Within ML-r2SCAN with HSE06's shift, non-crystalline Al₂O₃–SiO₂–B₂O₃ (42.5 mol% Al₂O₃, 50.7 mol% SiO₂, 6.7 mol% B₂O₃) (remark: a learned potential made the glass; this method failed a lab check) is found to have a predicted Tauc bandgap Eg of 6.23 eV.
Within ML-r2SCAN with HSE06's shift, a-Sn₉₅In₅ (at.%) (remark: a learned potential made the glass; this method failed a lab check) is found to have a predicted Tauc bandgap Eg of 0.45 eV.
non-crystalline Nb₀.₆₈Mg₀.₃₂O₁.₂₃N₀.₅₃ was studied in ML-r2SCAN with HSE06's shift (remark: a learned potential made the glass; this method failed a lab check), where its predicted Tauc bandgap Eg equals 3.34 eV.
amorphous Sb28Lu59As13 was studied in ML-r2SCAN with HSE06's shift (remark: a learned potential made the glass; this method failed a lab check), where its predicted Tauc bandgap Eg equals 2.19 eV.
Within ML-r2SCAN with HSE06's shift, amorphous Si57Al43 oxide (remark: a learned potential made the glass; this method failed a lab check) is found to have a predicted Tauc bandgap Eg of 6.39 eV.
non-crystalline SiO₂–B₂O₃–ZrO₂ (79.5 mol% SiO₂, 17 mol% B₂O₃, 3.5 mol% ZrO₂) was studied in ML-r2SCAN with HSE06's shift (remark: a learned potential made the glass; this method failed a lab check), where its predicted Tauc bandgap Eg equals 6.76 eV.
Within ML-r2SCAN with HSE06's shift, amorphous N72Ge23Ti5 oxide (remark: a learned potential made the glass; this method failed a lab check) is found to have a predicted Tauc bandgap Eg of 4.33 eV.
Within ML-r2SCAN with HSE06's shift, amorphous Al42Ta36Nb22 oxide (remark: a learned potential made the glass; this method failed a lab check) is found to have a predicted Tauc bandgap Eg of 4.49 eV.